ML-DFT (r2SCAN) predicts that LiTaS3 (C2/m) has an energy of formation of -1.2 eV/atom.